Machine-learning estimates, not calculations

## zircon, ZrSiO4, yttrium atom occupying a zirconium site beside substitutional indium on the silicon sublattice
ML-HSE06 results
energy lowering upon pairing, In_Si(-1) + Y_Zr(-1) → In_Si–Y_Zr(-2): -0.36 eV

## Si-I, complex of an Ag_Si substitution and a Na atom at an interstitial site
estimated HSE06 results
binding energy (positive if they attract) (Ag_Si(-1) + Na_i(+1) → Ag_Si–Na_i(0)): 0.79 eV

## tetragonal SrTiO3, nearest-neighbor pair of Te substituting for O and Sc on the Ti site
ML-predicted HSE06 results
association energy for Sc_Ti(-1) + Te_O(+2) → Sc_Ti–Te_O(+1): 0.15 eV

## 4H-SiC, Pt on Si's site next to Sc on C's site
estimated HSE06 results
binding energy for all-neutral constituents: 1.91 eV